1. amorphous HfO2–ZrO2–Y2O3–Al2O3 (61.3 mol% HfO2, 23.1 mol% ZrO2, 8.7 mol% Y2O3, 6.9 mol% Al2O3): ML-r²SCAN (remark: a learned potential made the glass) ε(0) 19.1
2. amorphous Al2O3–ZrO2–HfO2 (33.3 mol% Al2O3, 42.7 mol% ZrO2, 24 mol% HfO2): ML-r²SCAN (remark: a learned potential made the glass) ε(0) 15.4
3. amorphous Y42Si54N4 (at.%, 2.428 g/cm3): ML-r²SCAN (remark: a learned potential made the glass) ε(0) 17.4
4. amorphous SrO–B2O3 (71.8 mol% SrO, 28.2 mol% B2O3): ML-r²SCAN (remark: a learned potential made the glass) ε(0) 10.0
5. amorphous Al2O3–Nb2O5–P2O5 (61 mol% Al2O3, 19 mol% Nb2O5, 20 mol% P2O5): ML-r²SCAN (remark: a learned potential made the glass) ε(0) 8.7
6. amorphous N47C31Si22 (1.384 g/cm3): ML-r²SCAN (remark: a learned potential made the glass) ε(0) 5.13
7. amorphous Al59Ag26Li15 oxide: ML-r²SCAN (remark: a learned potential made the glass) ε(0) 9.8
8. amorphous La2O3–Al2O3–ZrO2–HfO2 (41.8 mol% La2O3, 22.1 mol% Al2O3, 18 mol% ZrO2, 18 mol% HfO2): ML-r²SCAN (remark: a learned potential made the glass) ε(0) 20.5
9. amorphous SnO2–ZnO–GeO2 (57 mol% SnO2, 23 mol% ZnO, 20 mol% GeO2): ML-r²SCAN (remark: a learned potential made the glass) ε(0) 13.4
10. amorphous Ta66C34 oxynitride with 13% N: ML-r²SCAN (remark: a learned potential made the glass) ε(0) 16.2
11. amorphous Ti58Ta28Al14 oxide: ML-r²SCAN (remark: a learned potential made the glass) ε(0) 22.2
12. amorphous Y2O3–Ga2O3 (96 mol% Y2O3, 4 mol% Ga2O3): ML-r²SCAN (remark: a learned potential made the glass) ε(0) 18.0
13. amorphous Si5As16Se64S15 (at.%): ML-r²SCAN (remark: a learned potential made the glass) ε(0) 8.1
14. amorphous Al73Hf27 oxynitride with 49% N: ML-r²SCAN (remark: a learned potential made the glass) ε(0) 13.3
15. amorphous ZrO2–La2O3–SiO2 (74.7 mol% ZrO2, 9.9 mol% La2O3, 15.4 mol% SiO2): ML-r²SCAN (remark: a learned potential made the glass) ε(0) 20.9
16. amorphous Si0.52La0.48O1.09N0.45: ML-r²SCAN (remark: a learned potential made the glass) ε(0) 16.4
17. amorphous Zr74Ti26 oxide: ML-r²SCAN (remark: a learned potential made the glass) ε(0) 25.2
18. amorphous In2O3–Ta2O5 (60 mol% In2O3, 40 mol% Ta2O5): ML-r²SCAN (remark: a learned potential made the glass) ε(0) 17.9
19. amorphous Ga2O3–ZnO–B2O3 (41.6 mol% Ga2O3, 40 mol% ZnO, 18.4 mol% B2O3): ML-r²SCAN (remark: a learned potential made the glass) ε(0) 9.9
20. amorphous Si49Al45Mg6 oxide: ML-r²SCAN (remark: a learned potential made the glass) ε(0) 5.83
21. amorphous Sn85Ti15 oxide: ML-r²SCAN (remark: a learned potential made the glass) ε(0) 15.7
22. amorphous Ge50Ga32Zn18 oxide: ML-r²SCAN (remark: a learned potential made the glass) ε(0) 9.6
23. amorphous Ta2O5–PbO–HfO2 (37.9 mol% Ta2O5, 52.4 mol% PbO, 9.7 mol% HfO2): ML-r²SCAN (remark: a learned potential made the glass) ε(0) 20.9
24. amorphous Li14Si15As9Te62 (at.%): ML-r²SCAN (remark: a learned potential made the glass) ε(0) 17.7
25. amorphous ZnO–In2O3–WO3 (55.8 mol% ZnO, 21.2 mol% In2O3, 23 mol% WO3): ML-r²SCAN (remark: a learned potential made the glass) ε(0) 15.8
26. amorphous TeO2–P2O5–In2O3 (68.4 mol% TeO2, 17.1 mol% P2O5, 14.5 mol% In2O3): ML-r²SCAN (remark: a learned potential made the glass) ε(0) 14.8
27. amorphous Ga2O3–SnO2–ZrO2 (35.1 mol% Ga2O3, 35.1 mol% SnO2, 29.7 mol% ZrO2): ML-r²SCAN (remark: a learned potential made the glass) ε(0) 14.6
28. amorphous La66Al34 oxide: ML-r²SCAN (remark: a learned potential made the glass) ε(0) 20.4
29. amorphous P65Mg22Sn13 oxide: ML-r²SCAN (remark: a learned potential made the glass) ε(0) 6.18
30. amorphous Sr51Si49 oxynitride with 32% N: ML-r²SCAN (remark: a learned potential made the glass) ε(0) 11.2
31. amorphous Hf66H34 (at.%, 2.001 g/cm3): ML-r²SCAN (remark: a learned potential made the glass) ε(0) 15.9
32. amorphous Al2O3–Na2O–TiO2 (33.3 mol% Al2O3, 33.3 mol% Na2O, 33.3 mol% TiO2): ML-r²SCAN (remark: a learned potential made the glass) ε(0) 9.2